Surrogate-model predictions.

## Pd2AgPb (P4/mmm), (211) surface
ML-DFT (r2SCAN) results
work function: 4.26 eV

## wurtz-kesterite ZnAg2SiS4(101) surface
an ML model of the study of adsorption in HSE06 (starting from r2SCAN+rVV10's structures) results
adsorption energy of O by HSE06: 2.11 eV